Task: estimate the ML-DFT (r2SCAN) result for YTaNb2O6 [C2221, no. 20].
Answer: bulk modulus 187 GPa

Task: estimate the ML-DFT (r2SCAN) result for RbFeVO3 [P212121, no. 19].
Answer: mean electron mass 6.6 m_e

Task: estimate the ML-DFT (r2SCAN) result for MnIn3O3 [Pm].
Answer: predicted band gap 0.00 eV

Q: What does ML-BEEF-vdW, on RPBE's structures give for the (001) surface of ZnRh [Pmma]?
A: The adsorption energy of H by BEEF-vdW is -0.34 eV.

Q: What does ML-DFT (r2SCAN) give for the (10-12) surface of ScTa2CN2 [P-3m1]?
A: The surface energy is 1.76 J/m2.

Task: estimate the ML-DFT (r2SCAN) result for ZrZn on a CdZnTe2(001) substrate.
Answer: interface energy 0.33 J/m²

Q: What does ML-r2SCAN+D3 give for melt-quenched amorphous Ga6Ge6Sb22Se66 (remark: a learned potential made the glass)?
A: The formation energy is -0.21 eV/atom.

Task: estimate the ML-r2SCAN+rVV10 result for SrF2(110) (fluorite type) covered by Be(0001) (remark: this method failed a lab check).
Answer: work of separation 0.45 J/m²

Q: What does ML-r2SCAN+rVV10 with HSE06 band edges give for Fe3Al2Si3(001) covered by TaC(100) (remark: this method failed a lab check)?
A: The electron barrier is 0.86 eV.

Q: What does ML-DFT (r2SCAN) give for Ba4Gd2TaAl2Cu6 [P4/mmm, no. 123]?
A: The plasma frequency is 2.72 eV.

Q: What does ML-r2SCAN+rVV10 give for Ba2As [P-3m1, no. 164]?
A: The energy of formation is -1.04 eV/atom.

Q: What does ML-DFT (r2SCAN) give for the dilute limit of Mn doping in tungsten [Pm-3n, no. 223]?
A: The heat of solution from its element is 0.48 eV.

Task: estimate the ML-r2SCAN+rVV10 with HSE06 band edges result for CdCN2(01-12) covered by Bi2Ir2O7(100) (remark: this method failed a lab check).
Answer: electron barrier 2.19 eV

Task: estimate the ML-hybrid DFT (HSE06) result for SrPo4Te3 [Pm-3m, no. 221].
Answer: predicted band gap 0.00 eV

Q: What does ML-DFT (r2SCAN) give for a Cd3Ta electrode on HfO2, interfacial oxygen 7 nm⁻² (remark: a learned potential made the glass; this method failed a lab check)?
A: The effective work function is 4.55 eV.

Task: estimate the ML-DFT (r2SCAN) result for Nd2Na3B3 [P6/mmm, no. 191].
Answer: energy of formation -0.17 eV/atom

Task: estimate the ML-r2SCAN with HSE06 band edges result for RuSb on 6H-SiC(000-1) (remark: this method failed a lab check).
Answer: electron barrier 1.29 eV

Q: What does ML-r2SCAN+rVV10 with HSE06 band edges give for GdScO3(100) covered by hexagonal C(0001) (remark: this method failed a lab check; 4f levels left out)?
A: The electron barrier is 4.04 eV.

Task: estimate the ML-DFT (r2SCAN) result for a crystalline Mo3NbC4 electrode on Al2O3 (remark: a learned potential made the glass; this method failed a lab check).
Answer: effective work function 4.18 eV

Task: estimate the ML-DFT (r2SCAN) result for Au2GeAs [P3m1].
Answer: energy of formation 0.09 eV/atom

Task: estimate the ML model of a dielectric-dependent hybrid + spin-orbit coupling result for the interface of Ba0.5Ca0.5Sn0.5Ti0.5O3 with LaxY1−xScO3 (x = 0.5) grown on Ba0.5Sr0.5TiO3(001) (remark: this method failed a lab check).
Answer: electron barrier from the first layer into the second 1.72 eV

Task: estimate the ML-DFT (r2SCAN) result for IrW47Ge23B [Pm, no. 6].
Answer: energy of formation 0.05 eV/atom

Q: What does ML-GW (G₀W₀@r2SCAN) give for Cu5Rh2O12 [C2]?
A: The predicted band gap is 0.24 eV.

Q: What does an ML model of a dielectric-dependent hybrid + spin-orbit coupling give for the interface of LaGaO3 with LaScO3 grown on BaSnO3(001) (remark: this method failed a lab check)?
A: The electron barrier from the first layer into the second is 0.95 eV.